Machine-learning estimates, not calculations

Calculations on the nearest-neighbour pair of substitutional Ca on the Hf site and one Si atom in place of a host O atom in monoclinic HfO2 (space group P21/c) with estimated HSE06 yield a neutral-state association energy of 5.15 eV.